Output of a DFT surrogate for materials that may not exist (not calculations)

Calculations on rhombohedral Au<sub>5</sub>Mg<sub>5</sub>Sb in R3m, No. 160 with ML-r2SCAN+rVV10 yield a compression modulus of 85 GPa.